Surrogate-model predictions

{"formula": "monoclinic HfO2", "sg": "P21/c", "case": "Sr on Hf's site next to interstitial Fe", "xc": "surrogate DFT-HSE06", "pairing energy for Sr_Hf′′ + Fe_i^{•} -> (Sr_Hf-Fe_i)′ (positive = bound) [eV]": 0.85}
{"formula": "rock-salt TiC", "sg": "Fm-3m", "case": "Ta–vacancy pair moving on the Ti sublattice", "xc": "ML-predicted DFT-r2SCAN", "migration barrier [eV]": 5.53}